crystal & symmetry & method & remark & top optical phonon [cm⁻¹] \\
\hline
SnCa2N2 & Cmce & ML-r²SCAN & without LO-TO splitting & 588 \\
V2FeZnO7 & C2 & ML-r²SCAN+U & without LO-TO splitting & 909 \\